Properties predicted by machine learning (not calculations).

We ran ML-r2SCAN+rVV10 with HSE06 band edges on antifluorite-structured Na₂O (111) with a Pt (111) overlayer and found that its electron barrier is 2.66 eV.
When rock salt-structured CaO (001) with a Sn (100) overlayer is calculated with ML-r2SCAN+rVV10 with HSE06 band edges, the electron barrier is 2.56 eV.
When Sn(100) on MgO(110) (rock salt structure) is calculated with ML-r2SCAN+rVV10 with HSE06 band edges, the electron barrier is 2.94 eV.
We ran ML-r2SCAN+rVV10 with HSE06 band edges on TiO2-terminated cubic perovskite-structured SrTiO₃ (001) with a Cu₃Au (111) overlayer and found that its electron barrier is 0.32 eV.
When scheelite-structured CaWO₄ (112) with a Ba (110) overlayer is calculated with ML-r2SCAN+rVV10 with HSE06 band edges, the electron barrier is 0.53 eV.
When orthorhombic perovskite-structured LaScO₃ (100) with a Na (110) overlayer is calculated with ML-r2SCAN+rVV10 with HSE06 band edges, the electron barrier is 1.45 eV.
When calcite-structured CaCO₃ (101̄4) with a Ni (001) overlayer is calculated with ML-r2SCAN+rVV10 with HSE06 band edges, the electron barrier is 3.57 eV.
When HfO₂ (111) (baddeleyite type) with a Cu₃Au (111) overlayer is calculated with ML-r2SCAN+rVV10 with HSE06 band edges, the electron barrier is 1.92 eV.
We ran ML-r2SCAN+rVV10 with HSE06 band edges on litharge-structured PbO (001) with a Tl (0001) overlayer and found that its electron barrier is 0.63 eV.
We ran ML-r2SCAN+rVV10 with HSE06 band edges on Ti-terminated orthorhombic perovskite-structured CaTiO₃ (010) with a Ce (001) overlayer and found that its electron barrier is 0.06 eV.
When SiC (110) (zinc blende type) with a Pd (001) overlayer is calculated with ML-r2SCAN+rVV10 with HSE06 band edges, the electron barrier is 0.94 eV.
We ran ML-r2SCAN+rVV10 with HSE06 band edges on berlinite-structured AlPO₄ (101̄2) with an Al (001) overlayer and found that its electron barrier is 2.32 eV.